Calculated results with some random noise added

monoclinic HfO2 [P21/c], Mg on Hf's site next to Sc on Hf's site
functional: approximate hybrid DFT (HSE06)
remark: the host may rearrange around Mg_Hf(+1)
binding energy (positive if they attract) (Mg_Hf(+1) + Sc_Hf(-1) → Mg_Hf–Sc_Hf(0)): 0.91 eV

α-GaN, Mn–Mg complex (Mn_Ga–Mg_Ga)
functional: approximate hybrid DFT (HSE06)
binding energy (positive if they attract) (between neutral defects): 0.98 eV

4H-SiC [P63mc, hexagonal], N–C complex (N_i–C_Si)
functional: approximate hybrid DFT (HSE06)
remark: the host may rearrange around C_Si–N_i(+3); C_Si–N_i can rearrange into a lower defect; N_i can rearrange into a lower defect
binding energy (positive if they attract) (C_Si(0) + N_i(+2) + h⁺ → C_Si–N_i(+3)): 3.92 eV

w-AlN, Sc–Hf complex (Sc_Al–Hf_Al)
functional: approximate hybrid DFT (HSE06)
binding energy (positive if they attract) (Fermi level at mid-gap): 0.02 eV